{"formula": "Cd1 S8 Sc4(0001)", "sg": "P63mc", "xc": "an ML model of the study of adsorption in HSE06 (starting from r2SCAN's structures)", "HSE06 ΔE_ads(H) [eV]": -0.70}
{"formula": "Cu3 O3 Y1(11-23)", "sg": "R-3c", "xc": "ML-DFT (r2SCAN)", "DFT-r2SCAN CH3 adsorption energy [eV]": 0.62}
{"formula": "Hf7Al8V7Ge4C7", "sg": "Pmm2", "case": "(010) surface", "xc": "an ML model of the study of adsorption in HSE06+D4 (starting from r2SCAN's structures)", "energy change on oxygen adsorption using the HSE06 hybrid functional with Grimme's D4 dispersion [eV]": -1.61}
{"formula": "Cd1 Cu2 Ge5 S10 Sn1(12-2)", "sg": "P1", "xc": "ML-RPBE", "energy of adsorption of HCOO (GGA-RPBE) [eV]": -0.55}
{"formula": "Hf3 Ru8 Sc4 Ta1(01-12)", "sg": "R-3m", "xc": "ML-RPBE", "energy of adsorption of CO (GGA-RPBE) [eV]": -2.20}
{"formula": "Co1 Ga3(010)", "sg": "Cmmm", "xc": "ML-RPBE", "energy of adsorption of CH3 (GGA-RPBE) [eV]": 0.60}
{"formula": "Ac1 Ge6 Ni1(310)", "sg": "P4132", "xc": "ML-RPBE", "E_ad of N using RPBE [eV]": 0.29}
{"formula": "Pb1 S1 Sc2(0001)", "sg": "R3m", "xc": "ML-RPBE", "E_ad of H using RPBE [eV]": -1.02}
{"formula": "Ru3 V1(0001)", "sg": "P63/mmc", "xc": "an ML model of the study of adsorption in HSE06+D4 (starting from r2SCAN's structures)", "energy change on oxygen adsorption using the HSE06 hybrid functional with Grimme's D4 dispersion [eV]": -1.42}
{"formula": "Sn1 Ti8(131)", "sg": "Cmcm", "xc": "an ML model of the study of adsorption in HSE06+D4 (starting from r2SCAN's structures)", "energy change on oxygen adsorption using the HSE06 hybrid functional with Grimme's D4 dispersion [eV]": -3.77}
{"formula": "S2 Te1 Zn3(11-2)", "sg": "Cc", "xc": "ML-RPBE", "E_ad of H using RPBE [eV]": 1.62}
{"formula": "Cu2 O4 Pb1(100)", "sg": "I-42m", "xc": "ML-DFT (r2SCAN)", "E_ad of H using r²SCAN [eV]": -1.85}